1. TaAgTe5 (Pm): ML-r²SCAN+rVV10 width of the widest forbidden frequency range between phonon bands 11 cm-1
2. Cs$_4$ICl$_3$O$_8$F$_8$ (P2$_1$, #4): ML-DFT-r2SCAN width of the widest forbidden frequency range between phonon bands 263 cm-1
3. Mo$_3$Al$_3$Ba$_2$O$_{24}$ (P-1, #2): ML-r²SCAN+U width of the widest forbidden frequency range between phonon bands 325 cm-1
4. MgCu$_2$O$_4$ (I4$_1$/amd, #141): ML-DFT-r2SCAN width of the widest forbidden frequency range between phonon bands 33 cm-1
5. Bi$_2$As$_6$Se$_9$S$_3$ (P2/m, #10): ML-r²SCAN+rVV10 width of the widest forbidden frequency range between phonon bands 9 cm-1
6. KDyMnTe3 (Cmcm): ML-r²SCAN+rVV10 width of the widest forbidden frequency range between phonon bands 11 cm-1
7. Na$_2$Si$_{12}$H$_{12}$ (Fm-3, #202): ML-DFT-r2SCAN width of the widest forbidden frequency range between phonon bands 1312 cm-1
8. Ga$_2$Ca (P6/mmm, #191): ML-DFT-r2SCAN width of the widest forbidden frequency range between phonon bands 5 cm-1
9. Hg$_2$BrClF$_{12}$ (Pnma, #62): ML-r²SCAN+rVV10 width of the widest forbidden frequency range between phonon bands 82 cm-1
10. IrCaP (P2$_1$3, #198): ML-DFT-r2SCAN width of the widest forbidden frequency range between phonon bands 119 cm-1
11. Mo$_4$WTa (Cmmm, #65): ML-DFT-r2SCAN width of the widest forbidden frequency range between phonon bands 0 cm-1
12. AlYN$_2$ (P-1, #2): ML-DFT-r2SCAN width of the widest forbidden frequency range between phonon bands 0 cm-1
13. Na$_3$TeO$_4$H (P2$_1$/m, #11): ML-r²SCAN+rVV10 width of the widest forbidden frequency range between phonon bands 2586 cm-1
14. ScTaO$_4$ (scandium tantalate) (P2/c, #13): ML-DFT-r2SCAN width of the widest forbidden frequency range between phonon bands 2 cm-1
15. CaVMn$_2$O$_6$ (P-1, #2): ML-r²SCAN+U width of the widest forbidden frequency range between phonon bands 67 cm-1
16. FeF$_2$ (iron(II) fluoride) (C2/m, #12): ML-r²SCAN+U+rVV10 width of the widest forbidden frequency range between phonon bands 0 cm-1